Estimates, from a fitted model

ML-estimated bandgap [electron volts]:
EuFe₃Bi₄O₁₂, 2.1
Rb2Hg3Ge2Se8, 2.0
Cu₇MnSe₅I, 1.1
La₀.₉₁₂Y₀.₀₄₈FeO₃, 2.2
CsRb(SbSe₄)₂, 1.7
H₅BrO₇, 4.3
BaNaPO₄, 7.1
NaLaSe₃, 1.8
Ga₀.₉₆Al₀.₀₄As, 1.5
CaMn₂O₅, 1.5
Ag2SrSnTe4, 0.77
Li₂CoC₂N₄, 3.1
Mg1.8Zn1.2SeO6, 4.6
In₉.₇₉Bi₁₆.₂₁S₃₈, 1.4
Eu₂MnGe₂Se₆O [#113], 2.0
ScAgAs₂Se₆, 1.1
GeO, 2.0
Ba2Bi5ClO9, 2.9
Cs₆Sn₂Zn, 1.0
CsSiIrS4, 2.0
La₀.₈₅Gd₀.₁₅I₃, 3.3
CsCu₂Br₅, 1.8
Cd₀.₉₆Cu₀.₀₄Te, 1.5
Sr₁₀.₂Ca₀.₈Ti₁₀O₃₁, 3.2